{"formula": "orthorhombic NiTaAs(100) surface", "sg": "Pnma, orthorhombic", "xc": "ML-r²SCAN", "E_surf [J/m2]": 1.6}
{"formula": "LiGa(111) on top of BAs(110)", "xc": "ML-r²SCAN+rVV10", "remark": "this method failed a lab check", "separation work [J/m2]": 1.1}
{"formula": "orthorhombic Ag3Cu3InBeY", "sg": "Cmm2, orthorhombic", "xc": "ML-r²SCAN", "Drude plasma energy ħΩ_p [eV]": 5.0}
{"formula": "a-SiO2/a-HfO2 heterostructure with a ternary oxide interlayer of 50 cation% La and 50 cation% V at a cation sheet density of 10.9×10¹⁴ cm⁻²", "xc": "ML-r²SCAN", "remark": "a learned potential made the glass; this method failed a lab check; the HfO2 is largely crystalline", "threshold-voltage change (ΔV_TH) [V]": -0.39}
{"formula": "SnSb3", "sg": "R-3m", "xc": "ML-PBEsol", "electron-phonon resistivity at 300 K [μΩ·cm]": 25}
{"formula": "In4AuI11Cl2", "sg": "F222", "xc": "ML-r²SCAN", "enthalpy of formation [eV per atom]": -0.6}
{"formula": "AuCr2S4", "sg": "Fd-3m", "case": "neutral Au vacancy, Au-rich", "xc": "ML-r²SCAN", "defect formation energy [eV]": 1.0}
{"formula": "Zr2N2Po", "sg": "C2/c", "xc": "ML-HSE06", "enthalpy of formation [eV per atom]": -1.4}
{"formula": "monoclinic UK3Br6", "sg": "P21/c, monoclinic", "xc": "ML-r²SCAN+U+rVV10", "hole mass [m_e]": 38}
{"formula": "hexagonal Cu2V", "sg": "P6/mmm, hexagonal", "case": "migration of the Cu interstitial, path: the easiest", "xc": "ML-r²SCAN on a learned potential's paths", "migration barrier E_m [eV]": 0.1}
{"formula": "orthorhombic lithium cyanide (LiCN)", "sg": "Pnma, orthorhombic", "case": "N self-interstitial", "xc": "ML-HSE06", "remark": "further charges may be stable", "(0/+1) thermodynamic transition level above the valence band edge [eV]": 2.8}
{"formula": "monoclinic Ga2Sr7As2S7", "sg": "C2/m, monoclinic", "xc": "ML-HSE06", "enthalpy of formation [eV per atom]": -1.8}
{"formula": "orthorhombic dimagnesium silicate (Mg2SiO4)", "sg": "Pnma, orthorhombic", "case": "Br dopant on an O site, under the most favorable growth conditions for the defect", "xc": "ML-r²SCAN with HSE06 band edges", "remark": "further charges may be stable", "formation energy (E_F = E_g/2) [eV]": 2.2}
{"formula": "Li2CdS2", "sg": "C2/m", "xc": "ML-r²SCAN", "hole mass [m_e]": 1.1}
{"formula": "CoMn2O5", "sg": "P21", "xc": "ML-r²SCAN+U", "predicted band-gap energy [eV]": 0.9}
{"formula": "CaBr2(H2O)2 bilayer", "xc": "ML-r²SCAN+rVV10", "remark": "this method failed a lab check", "interfacial work of separation [J/m2]": 0.37}
{"formula": "Sr6FeP5", "sg": "P63/mcm", "xc": "ML-r²SCAN", "hole mass [m_e]": 1.7}
{"formula": "PdCu3(100) on a K2Te(110) substrate", "xc": "ML-r²SCAN+rVV10 with HSE06 band edges", "remark": "this method failed a lab check", "Schottky barrier height for electrons [eV]": 0.6}
{"formula": "monoclinic InRbGeCl6", "sg": "Pc, monoclinic", "xc": "ML-r²SCAN", "elastic shear modulus [GPa]": 5}
{"formula": "In0.4375Ga0.5625As0.3125P0.6875/GaAs0.8125P0.1875 heterojunction, coherently strained to (001)-oriented GaAs", "xc": "ML-HSE06+SOC", "remark": "this method failed a lab check", "conduction band discontinuity ΔE_c (positive if higher in GaAs0.8125P0.1875) [eV]": 0.1}
{"formula": "tetragonal YSi2(001) on a MgB9N(10-11) substrate", "xc": "ML-r²SCAN+rVV10 with HSE06 band edges", "remark": "this method failed a lab check", "Schottky barrier height for electrons [eV]": 1.0}
{"formula": "HgCdTe2(100) [zincblende (110)]/cubic BN(110) stack", "xc": "ML-r²SCAN+rVV10 with HSE06 band edges", "valence band discontinuity ΔE_v (positive if higher in HgCdTe2) [eV]": 2.4}
{"formula": "ML antimonene/Co(10-10) interface", "xc": "ML-r²SCAN+rVV10 with HSE06 band edges", "remark": "this method failed a lab check", "Schottky barrier height for electrons [eV]": 0.9}
{"formula": "orthorhombic Cr4O2SeS", "sg": "Amm2, orthorhombic", "xc": "ML-HSE06", "ε_inf": 7.4}